Surrogate-model predictions

formula & system & theory & binding energy in the neutral charge state [eV] \\
\hline
monoclinic HfO2 & Li on the Hf site next to Zr on the Hf site & ML-predicted HSE06 & 0.06 \\